Surrogate-model predictions

Pt2Ge3 (201)/Cs2PtCl6 (110) by estimated r2SCAN+rVV10 (remark: this method failed a lab check: work of separation) → work of separation 0.4 J/m²
YMg (110)/GdTaO4 (001) by estimated r2SCAN+rVV10 (remark: this method failed a lab check: work of separation) → work of separation 1.6 J/m²